Surrogate-model predictions

Task: estimate the ML-r²SCAN+rVV10 result for R-3m NaScO2(0001) covered by P63/mmc Nb4AlC3(0001) (remark: this method failed a lab check: work of separation).
Answer: work of separation W_sep 0.64 J/m2

Q: What does ML-r²SCAN+rVV10 give for R3m NiS(02-21) covered by Fm-3m Pb(111)?
A: The work of separation W_sep is 1.17 J/m2.